Machine-learning estimates, not calculations

At the surrogate r²SCAN+rVV10 level, Pt2Si(101) [I4/mmm] on a HfMo2(111) [Fd-3m] substrate shows a work of separation of 4.16 J/m².
According to surrogate r²SCAN+rVV10, Lu(10-10) [P63/mmc] on a Co(111) [Fm-3m] substrate has a work of separation of 3.77 J/m².